Output of a DFT surrogate for possibly hypothetical materials.

Calculations on ZrRuRh5 (space group P4/mmm, #123) with ML-DFT (r2SCAN) yield a predicted energy band gap of 0.0 eV.
With ML-DFT (r2SCAN), we obtain for Al6TiPd (space group I4/mmm, #139) a predicted energy band gap of 0.0 eV.